A fitted model's guesses for materials that may not exist.

Calculations on NiSn(AlO₃)₂ (space group R3̄) with ML-HSE06 hybrid DFT yield an electronic permittivity of 3.52.
With ML-r2SCAN meta-GGA, we obtain for barium aluminum sulfide (BaAl₂S₄) (space group P2₁2₁2₁) an electronic permittivity of 4.28.
Calculations on Al₃AsS₃ (space group Cm) with ML-HSE06 hybrid DFT yield an electronic permittivity of 5.30.
With ML-r2SCAN meta-GGA, we obtain for BaSrLa₄O₈ (space group Pmc2₁) an electronic permittivity of 4.13.
Calculations on Hf₃MoN₆ (space group Ibca) with ML-r2SCAN meta-GGA yield an electronic permittivity by r2SCAN of 10.7.
With ML-HSE06 hybrid DFT, we obtain for Fe-langasite Sr₃Fe₃NbSi₂O₁₄ an electronic permittivity of 3.52.
Calculations on Dy₃YN₄ (space group P6₃/mmc) with ML-HSE06 hybrid DFT yield an electronic permittivity of 7.12.
Calculations on Ag₂HgSnSe₄ (space group P1̄) with ML-r2SCAN meta-GGA yield an electronic permittivity by r2SCAN of 10.4.
Calculations on Na2Zn3C2O8 (space group R-3) with ML-HSE06 hybrid DFT yield an electronic permittivity of 2.61.
With ML-r2SCAN and PBEsol+U, we obtain for MgGa2Se4 (space group I-4) an electronic permittivity of 6.19.
Calculations on Y₇Bi₉Te₂O₃₀ (space group R3̄) with ML-r2SCAN meta-GGA yield an electronic permittivity of 4.93.
Calculations on RbSnS3 (space group P-1) with ML-r2SCAN and r2SCAN+rVV10 yield an electronic permittivity of 4.67.
Calculations on Y₁₆Si₇GeS₅O₃₅ (space group Pc) with ML-HSE06 hybrid DFT yield an electronic permittivity of 3.82.
Calculations on BFe₃AgAs₁₂ (space group P2₁/m) with ML-r2SCAN meta-GGA yield an electronic permittivity by r2SCAN of 22.0.
With ML-HSE06 hybrid DFT, we obtain for B₆TeIrO₁₅ (space group R3c) an electronic permittivity of 3.29.
With ML-HSE06 hybrid DFT, we obtain for YTa₃(PO₄)₆ (space group R3) an electronic permittivity of 2.85.
Calculations on YAl₅H₆O₁₂ (space group P321) with ML-r2SCAN meta-GGA yield an electronic permittivity of 2.99.
Calculations on Na2CdF4 (space group Pbam) with ML-r2SCAN meta-GGA yield an electronic permittivity of 2.11.
Calculations on Ag₂CuPO₄ (space group P1) with ML-r2SCAN meta-GGA yield an electronic permittivity of 4.91.
Calculations on Li7NbO6 (space group R3) with ML-r2SCANh yield an electronic permittivity of 3.23.
Calculations on Sr₂N₃H (space group I4₁md) with ML-r2SCAN meta-GGA yield an electronic permittivity by r2SCAN of 5.23.
With ML-r2SCANh, we obtain for CsNbN2 (space group I-42d) an electronic permittivity of 5.66.
Calculations on cadmium(II) selenide (CdSe) (space group R3m) with ML-r2SCAN and r2SCAN+rVV10 yield an electronic permittivity of 6.44.
Calculations on Rb₂KNp₂O₇ (space group Pccn) with ML-r2SCAN meta-GGA yield an electronic permittivity of 4.12.